These calculated values have been blurred a little, so none is exact

Calculations on a complex of Sr at the Hf position and Al at the Hf position in ordered Hf0.5Zr0.5O2 (Pc, monoclinic) (alloy in an ordered configuration) with approximate HSE06 yield an E_b for Fermi energy at the conduction band edge (energy cost of separating the pair) of 0.51 eV.
Calculations on Mn on Ga's site next to Sc on Ga's site in wurtzite GaN (P63mc) with approximate HSE06 yield an E_b for Mn_Ga^+ + Sc_Ga^0 ⇌ (Mn_Ga-Sc_Ga)^+ (energy cost of separating the pair) of 0.3 eV.
Calculations on a complex of an O-site vacancy and Si at the Hf position in m-HfO2 with approximate HSE06 yield an E_b for Si_Hf^0 + V_O^2+ ⇌ (Si_Hf-V_O)^2+ (energy cost of separating the pair) of 1.3 eV.
Calculations on a complex of a Si-site vacancy and Al at the Si position in 4H-SiC with approximate HSE06 (remark: Al_Si–v_Si can rearrange into a lower defect) yield a (3−/2−) level relative to the valence band maximum of 2.63 eV.
With approximate HSE06, we obtain for C on N's site next to C on N's site in BN (F-43m) an E_b for C_N^0 + C_N^+ ⇌ (C_N-C_N)^+ (energy cost of separating the pair) of 1.37 eV.
With approximate r2SCAN, we obtain for migration of the Zn interstitial in zircon-type HfSiO4 (q = 0) a migration barrier E_m in the [0 0 1] direction of 0.32 eV.
With approximate HSE06, we obtain for Mg on Ga's site next to O on As's site in zinc-blende GaAs (F-43m) a (2−/−) level relative to the valence band maximum of 0.97 eV.
With approximate HSE06, we obtain for a Ge-vacancy complex in diamond cubic Si (Fd-3m, cubic) a (−/0) level relative to the valence band maximum of 0.65 eV.
With approximate HSE06, we obtain for a complex of an O-site vacancy and C at the O position in beta-Ga2O3 (C2/m, monoclinic) an E_b for C_O^0 + V_O^2+ ⇌ (C_O-V_O)^2+ (energy cost of separating the pair) of 0.74 eV.